# ML estimates for materials that may not exist

C18H14CuN8 (P-1), (111) surface, from the bulk band edges; ML-r²SCAN; VBM depth below vacuum: 5.75 eV
ThZnN2(1 0 0) slab (#33), from the bulk band edges; ML-r²SCAN; VBM depth below vacuum: 3.65 eV
Pb2Sn2Se3S5(0001) slab (#162), from the bulk band edges; ML-r2SCAN+rVV10; VBM depth below vacuum: 6.44 eV
AgNa2PS4(1 1 2) slab (#82), from the bulk band edges; ML-r²SCAN; VBM depth below vacuum: 5.58 eV
In3SbS6(0 0 1) slab (#11), from the bulk band edges; ML-HSE; VBM depth below vacuum: 6.72 eV
InFeLa2O6(11-23) slab (#148), from the bulk band edges; ML-HSE; VBM depth below vacuum: 6.42 eV
SrGdMnRhO6 (P21), (11-1) surface, from the bulk band edges; ML-HSE; VBM depth below vacuum: 5.55 eV
Sr3LaScN4 (Cm), (10-1) surface, from the bulk band edges; ML-HSE; VBM depth below vacuum: 2.51 eV